Estimates, from a fitted model

For each compound: ML-estimated Young modulus [GPa]; ML-estimated thermal conductivity [W/(m K)]; ML-estimated melting point [K]; ML-estimated formation enthalpy per atom [eV per atom]; ML-estimated Debye temperature [kelvin]
Al0.97RuCl0.03 (aluminum ruthenium chloride): 270 69 2291 -0.63 488
CeMn4Sb12: 100 1.71 1117 -0.28 253
Li2O5Ti2: 170 3.09 1503 -3.01 648
Ti0.6Ta0.4C (titanium tantalum carbide): 517 38.1 3378 -0.94 714
Fe0.92Rh0.08: 200 40.9 1643 -0.02 418
TbAs2C2: 78 12.5 1329 -0.15 268
intermetallic Co2Ti1.74Sn0.26: 190 21.0 1664 -0.45 424
intermetallic Ta0.16Mn2.84: 210 4.98 1592 -0.06 428
intermetallic LaGa12: 90 22.6 731 -0.23 284
intermetallic Ta0.34Fe0.66: 280 12.7 2127 -0.16 406
Zr3Si0.39Ge0.61C2 [P63/mmc]: 280 22.9 2677 -1.01 563
intermetallic Ag5Pb: 67 49.2 909 0.02 176
BMoSn: 250 20.7 1741 -0.23 408
Mo5CaB2 (molybdenum calcium boride): 260 22.1 2112 -0.20 431
CePt2: 170 9.7 2130 -1.05 223
ZrB (zirconium boride): 320 41.2 2499 -0.84 601
HAs: 22 3.93 384 0.14 204
BCo3Br: 120 7.9 1235 -0.31 305
ZrSiTi2C3W: 350 18.1 2586 -0.77 579
La2CaAl2O7 (lanthanum calcium aluminum oxide): 240 3.52 2088 -3.64 572
intermetallic ScAg2Au2: 120 57 1414 -0.42 229
Ce2Ni9Ge (cerium nickel germanide): 170 6.7 1551 -0.39 354
MoGe2B4: 320 27.2 1613 -0.15 626
ZrN0.8415Li0.0935: 300 20.1 2795 -1.76 534